Estimates, from a fitted model

For each compound: ML-estimated thermal conductivity [W/(m K)]; ML-estimated atomic volume [Å³]; ML-estimated formation energy [eV/atom]
Os0.2046Fe0.8184Bi 5.1 20.4 0.18
MnAsS3 2.8 21.2 -0.53
Sr0.75Pb0.25F2 1.6 16.04 -3.7
Na5KTe3 1.9 33.1 -1.1
Ir0.41Cu0.59O2 8 10.78 -0.64
Mg0.07Fe0.93O 4.6 10.16 -1.5
Cu3NbS2.62Se1.38 2.9 20.9 -0.67
Al12Ba9Se26S 0.76 28.9 -1.7
BaCsF3 1.5 23.5 -3.6
Cd0.9Ca0.1F2 2.2 13.16 -2.6
ZnSiSb2 13 27.0 -0.06
InCl3 (indium(III) chloride) (Pm-3m) 1.8 26.9 -1.4
IrC4O4 5.9 16.50 -0.68
AgSb2As 1.3 26.9 0.04
PZnIn 5.0 21.8 -0.24
BiTlO2 1.9 19.65 -1.0